Estimates, from a fitted model

For each compound: ML-estimated volume per atom [Å³]; ML-estimated bulk modulus [GPa]; ML-estimated nanoindentation hardness [GPa]
NaAsW₂S₈: 23 23.7 1.70
Ba₂Te₃MoO₁₁: 16.4 46.0 2.90
AgH₄Ti₆NO₃: 9.9 148 6.6
H₆CPF₆O₃: 10.5 12.0 1.03
SnSrF₆: 17.2 23.4 1.85
Y₂Li₂Te₅: 28 35.3 1.91
Eu₂.₇₆Y₀.₂₄BeO₅: 13.1 138 8.4
PrH4Cl4N: 16.7 25.5 0.86
Co₂In₂Li₂SiSe₈: 24 37.5 2.56
IrTl₃Er₆O₁₂: 15.0 120 6.2
Cmcm LaPd2O: 17.2 113 4.34
Pcca ZnKP₃O₉: 14.4 38.1 4.64
Ba2LaTa3O11: 14.5 111 7.5
FH₃B₄IBrN₂: 16.2 12.3 2.11
RbSbTe₃: 38 18.2 0.69
PtCs₂C₄N₄Cl₂: 23 13.7 1.34